Compound & Method & Remark & Static dielectric constant \\
\hline
amorphous Zn61Sb22W15P2 oxide & ML-r²SCAN & a learned potential made the glass & 14.0 \\
a-Hf$_{38}$Y$_{2.9}$O$_{17.2}$N$_{42}$ & ML-r²SCAN & a learned potential made the glass & 25.7 \\
amorphous Hf50Ti40Nb10 oxide & ML-r²SCAN & a learned potential made the glass & 23.1 \\
amorphous Mo74B17Si9 oxide & ML-r²SCAN & a learned potential made the glass & 10.3 \\
a-Si$_{30.2}$Ca$_{7.5}$O$_{51.1}$N$_{11.2}$ & ML-r²SCAN & a learned potential made the glass & 6.64 \\
amorphous Ge68Mo32 at 2.443 g/cm³ & ML-r²SCAN & a learned potential made the glass & 20.9 \\
a-Ti-Ta-Zr-O (cation ratio Ti:Ta:Zr = 45:43:12) & ML-r²SCAN & a learned potential made the glass & 23.6 \\
amorphous Ti82Hf18 oxide & ML-r²SCAN & a learned potential made the glass & 28.9 \\
a-Zr-Ti-Bi-O (cation ratio Zr:Ti:Bi = 61:22:17) & ML-r²SCAN & a learned potential made the glass & 25.6 \\
a-Si:H (24 at.% H, mass density 2.067 g cm⁻³) & ML-r²SCAN & a learned potential made the glass & 12.8 \\
a-Ge-Al-O (cation ratio Ge:Al = 69:31) & ML-r²SCAN & a learned potential made the glass & 6.91 \\
amorphous La81Si19 oxynitride with 42% N & ML-r²SCAN & a learned potential made the glass & 26.4 \\
amorphous Ge27Te37S36 & ML-r²SCAN & a learned potential made the glass & 13.4 \\
a-Si$_{36}$Zr$_{5.4}$O$_{10}$N$_{48.6}$ & ML-r²SCAN & a learned potential made the glass & 10.0 \\
amorphous Si41Al32P27 oxynitride with 49% N & ML-r²SCAN & a learned potential made the glass & 7.36 \\
a-Zr-Sr-Lu-Al-O (cation ratio Zr:Sr:Lu:Al = 46:25:23:6) & ML-r²SCAN & a learned potential made the glass & 17.1 \\
amorphous Al77La11Ti12 oxide & ML-r²SCAN & a learned potential made the glass & 12.2 \\
a-Hf-W-Ta-O (cation ratio Hf:W:Ta = 48:28:24) & ML-r²SCAN & a learned potential made the glass & 14.8 \\
amorphous silicon-arsenic-tellurium (32 at.% Si, 42 at.% As and 26 at.% Te) & ML-r²SCAN & a learned potential made the glass & 13.7 \\
a-Sn-Ga-Zn-O (cation ratio Sn:Ga:Zn = 46:29:25) & ML-r²SCAN & a learned potential made the glass & 13.8 \\
a-B-P-Zr-O (cation ratio B:P:Zr = 44:38:18) & ML-r²SCAN & a learned potential made the glass & 6.11 \\
a-Sn-Ca-O (cation ratio Sn:Ca = 66:34) & ML-r²SCAN & a learned potential made the glass & 13.8 \\
amorphous Ag14As22Si21S43 & ML-r²SCAN & a learned potential made the glass & 11.2 \\
a-Te-Al-Nb-Ge-O (cation ratio Te:Al:Nb:Ge = 53:23:18:6) & ML-r²SCAN & a learned potential made the glass & 16.3 \\
amorphous Ta48In34Si18 oxide & ML-r²SCAN & a learned potential made the glass & 14.1 \\
a-Zn$_2$Se$_3$ & ML-r²SCAN & a learned potential made the glass & 11.8 \\
amorphous Al53Hf26Si21 oxide & ML-r²SCAN & a learned potential made the glass & 9.7 \\
a-Hf-Si-Zr-Sc-O (cation ratio Hf:Si:Zr:Sc = 68:18:7:7) & ML-r²SCAN & a learned potential made the glass & 15.9 \\
a-Al-B-Zn-O (cation ratio Al:B:Zn = 61:34:5) & ML-r²SCAN & a learned potential made the glass & 6.97 \\
a-In$_3$Ge$_2$ & ML-r²SCAN & a learned potential made the glass & 27.7 \\
a-Ta-Ga-Te-Zn-O (cation ratio Ta:Ga:Te:Zn = 35:29:19:17) & ML-r²SCAN & a learned potential made the glass & 15.1 \\
amorphous gallium-germanium-antimony-selenium (9 at.% Ga, 42 at.% Ge, 10 at.% Sb and 39 at.% Se) & ML-r²SCAN & a learned potential made the glass & 21.9 \\